Estimated by a model fitted to DFT

- Zr5Si3(0001) [P6_3/mcm] on top of Na2HgO2(110) [I4/mmm]: ML-predicted r2SCAN+rVV10 (remark: this method failed a lab check: work of separation) work of interfacial separation 3.2 J/m2